Rough figures, taken from calculations and perturbed at random

{"formula": "low quartz (silicon(IV) oxide)", "case": "O–O complex (Oᵢ–Oᵢ)", "xc": "approximate hybrid DFT (HSE06)", "binding energy Eb ((Oᵢ-Oᵢ)′′ from Oᵢ′ + Oᵢ′, > 0 is attractive) [eV]": 0.85}